Machine-learning estimates, not calculations

estimated r2SCAN+rVV10 predicts that Fm-3m VH2(111) on Fm-3m CsF(100) (remark: this method failed a lab check: work of separation) has a work of separation of 0.32 J m-2.
estimated r2SCAN+rVV10 gives Fdd2 PtF4(010) grown on P-3m1 Nd2O2Se(0001) a work of separation of 1.81 J m-2.
estimated r2SCAN+rVV10 predicts that Pnma MoGe2(101) grown on Im-3m Na(110) has a work of separation of 1.42 J m-2.
estimated r2SCAN+rVV10 predicts that P6/mmm NbB2(0001) grown on Pm-3m TmTl(110) has a work of separation of 3.36 J m-2.
estimated r2SCAN+rVV10 gives P63/mmc NiSb(0001) on I4/m Ti4O5(001) a work of separation of 2.35 J m-2.
estimated r2SCAN+rVV10 predicts that I-43m Pd16S7(110) on P-3m1 Ho2O2Se(01-11) (remark: this method failed a lab check: work of separation) has a work of separation of 1.29 J m-2.
estimated r2SCAN+rVV10 gives Fm-3m Cs2SnCl6(110) grown on Pbcn Rh2O3(010) a work of separation of 0.57 J m-2.
estimated r2SCAN+rVV10 gives P4/mmm TiAl(001) on F-43m HoNiSb(110) (remark: this method failed a lab check: work of separation) a work of separation of 3.08 J m-2.
estimated r2SCAN+rVV10 predicts that I-42m V3S(101) grown on Pmmn TaNi3(100) has a work of separation of 3.79 J m-2.
estimated r2SCAN+rVV10 predicts that Cmc21 Mg2PN3(100) grown on Pmn21 Te2SO7(110) has a work of separation of 1.33 J m-2.
estimated r2SCAN+rVV10 predicts that P63mc CuI(10-10) grown on R-3m Bi2Se3(0001) has a work of separation of 0.33 J m-2.
estimated r2SCAN+rVV10 predicts that Pmmn RuB2(001) on R-3c Ga2O3(01-12) (remark: this method failed a lab check: work of separation) has a work of separation of 1.73 J m-2.